(0001) O3 Sn1 Zr1 surface (P6322) by ML-r2SCAN+rVV10 => E_surf 0.09 J/m^2
NaCl (100)/AlP (110) heterojunction, fit 2 by ML-r2SCAN+rVV10 with HSE06 band edges => valence band step from the substrate to the film -2.98 eV
Al3Sc electrode on a-HfO2 by ML-r2SCAN (remark: a learned potential made the glass) => work of separation with slabs frozen at the interface geometry 2.29 J/m^2
B1 Pt4 Tm1 (P6/mmm) by ML-r2SCAN => shear modulus 69 GPa
amorphous Ta87La7Ga6 oxide by ML-r2SCAN+rVV10 (remark: a learned potential made the glass) => dens. 7.31 g/cm³
Hg2 I1 O4 P1 (P21/c) by ML-r2SCAN => static dielectric constant ε_0 12.4
Ge1 Mg1 Te2 (R-3m), Li atom occupying a Mg lattice site (LiMg) by ML-DD-RSH-CAM (remark: further charges may be stable) => acceptor level (-/0) above E_v 0.00 eV
ZnSTe (Te content 87.5%)/InAsP (P content 25%) heterojunction grown on InP(001) by ML-HSE06 + spin-orbit coupling (remark: this method failed a lab check) => valence band step from the second layer to the first layer -0.03 eV
a-Si-B-O-N (cation ratio Si:B = 76:24, N/(N+O) = 0.64) by ML-r2SCAN+rVV10 (remark: a learned potential made the glass) => formation energy E_f -1.59 eV per atom
F8 Fr1 Li2 Pa1 (C2) by ML-HSE06 => predicted E_gap 6.42 eV
Ca4 In3 S1 Si2 Te6 (P4/mmm) by ML-r2SCAN+rVV10 => compression modulus 45.2 GPa
MnCo on amorphous HfO2 by ML-r2SCAN (remark: a learned potential made the glass; this method failed a lab check) => eWF 4.19 eV
β-Al0.75In0.5Ga0.75O3/β-Al0.75In0.25GaO3 heterojunction grown on β-Ga2O3(010) by an ML model of a dielectric-dependent hybrid + spin-orbit coupling (remark: this method failed a lab check) => conduction band step from the first layer to the second layer 0.57 eV
Ca2LaYSi2N2O6 (Pnma) by ML-HSE06 => predicted E_gap 4.36 eV
Ag1 Br6 Na5 (C2/m) by ML-r2SCAN and r2SCAN+rVV10 => electronic part of the relative permittivity (ε_el) 3.03
ZnWO4 (010) (wolframite structure)–Zn (0001) interface by ML-r2SCAN+rVV10 (remark: this method failed a lab check) => ideal work of separation (W_sep) 0.50 J/m^2